Machine-learning estimates, not calculations

{"compound": "ZnSe", "space_group": "F-43m", "system": "vacancy-mediated Nb diffusion, zinc-blende, on Zn's site, paired with a vacancy of Zn, charge +1", "method": "surrogate r2SCAN", "migration barrier [eV]": 1.71}
{"compound": "ZnTe", "system": "interstitially diffusing S in the 0 charge state, zinc-blende", "method": "ML-predicted r2SCAN", "hopping barrier for long-range diffusion [eV]": 0.56}